## tetragonal CoGeSeS₂ [No. 113]
ML-r2SCAN meta-GGA results
phonon free energy Fph(298 K): -7 meV per atom

## orthorhombic Al₂Ga₃Ni₁₃ [No. 46]
ML-r2SCAN meta-GGA results
single-crystal elastic constant C13: 137 GPa

## orthorhombic Sm₂Ni₂Sn₂Ge₃ [No. 59], neutral Sm vacancy, Sm-rich conditions
ML-r2SCAN meta-GGA results
unrelaxed defect formation energy: 3.93 eV

## Mn3Zn2NiAg2 [Pc]
ML-r2SCAN meta-GGA results
maximum plasma frequency: 4.23 eV

## B2SnBr6 [P4/nmm]
ML-HSE06+D3 results
estimated Eg^dir: 3.75 eV

## orthorhombic Ni₂OF₃ [No. 38]
ML-r²SCAN+U and HSE06 results
effective g33 along the optimum direction: 71 mV m/N

## monoclinic GaInGeS₄ [No. 4]
ML-r²SCAN+rVV10 and r²SCAN results
effective LO phonon energy ħω_LO: 21.5 meV

## tetragonal CaHf₁₅Rh₁₂C₂ [No. 123]
ML-r2SCAN meta-GGA results
atomization energy per atom: 6.81 eV per atom

## hexagonal SrPtCu [No. 194]
ML-r2SCAN meta-GGA results
D(EF): 0.323 per eV per atom

## orthorhombic Y₂HfCu₄Ge₄ [No. 71]
ML-r2SCAN meta-GGA results
ρ_calc: 8.15 g/cc

## monoclinic Zn₄Ir₂B₃ [No. 12]
ML-r2SCAN meta-GGA results
compressional wave velocity: 4.91 km/s

## tetragonal Bi₅MoIn₂ [No. 139]
ML-r2SCAN meta-GGA results
minimum unscreened plasma energy over polarizations: 3.84 eV

## monoclinic Ca₂P₂O₇ [No. 15]
ML-r²SCAN+rVV10 shifted to the HSE06 gap results
Δn (long-wavelength limit): 0.0204

## tetragonal Pt₆SnAl [No. 123]
ML-r2SCAN meta-GGA results
R(650 nm): 61.3 %

## rhombohedral K₂LiTcBr₆ [No. 146]
ML-r²SCAN+rVV10 shifted to the HSE06 gap results
Δn (long-wavelength limit): 0.079

## tetragonal Ir₄AgIn [No. 123]
ML-r2SCAN meta-GGA results
interband imaginary permittivity ε″ at 5 eV: 7.22